Properties predicted by machine learning for possibly hypothetical materials (not simulated directly):

Q: What does ML-r2SCAN+rVV10 give for La3YSe2 in Immm?
A: The ε″ (interband, 2 eV) is 10.

Q: What does ML-r2SCAN+rVV10 give for Sr₆PdAs in C2/m, monoclinic?
A: The ε″ (interband, 2 eV) is 6.6.

Q: What does ML-DFT-r2SCAN give for YLaPd2Al4 in Amm2?
A: The ε″ (interband, 2 eV) is 21.

Q: What does ML-DFT-r2SCAN give for Y₃Cu₄Sn₂Mo₂ in Immm, orthorhombic?
A: The ε″ (interband, 2 eV) is 20.

Task: estimate the ML-DFT-r2SCAN result for Te₅ZnTi₂ in I4/mmm, tetragonal.
Answer: ε″ (interband, 2 eV) 11

Task: estimate the ML-DFT-r2SCAN result for CuIr2In2 in I4/mmm.
Answer: ε″ (interband, 2 eV) 15

Task: estimate the ML-DFT-r2SCAN result for YMnGa₂ in Cmcm, orthorhombic.
Answer: ε″ (interband, 2 eV) 20

Task: estimate the ML-r2SCAN+rVV10 result for ordered Ba₀.₅Sr₀.₅Bi₂ in Pm, monoclinic.
Answer: ε″ (interband, 2 eV) 21

Q: What does ML-DFT-r2SCAN give for Cr2Al5 in P63/mmc?
A: The ε″ (interband, 2 eV) is 25.

Task: estimate the ML-DFT-r2SCAN result for LaCu₂In in Pmma, orthorhombic.
Answer: ε″ (interband, 2 eV) 17

Task: estimate the ML-r2SCAN+rVV10 result for Gd₃Pd₄Si₄ in Immm, orthorhombic.
Answer: ε″ (interband, 2 eV) 12

Q: What does ML-DFT-r2SCAN give for Y₂MnAgAs in P4/mmm, tetragonal?
A: The ε″ (interband, 2 eV) is 12.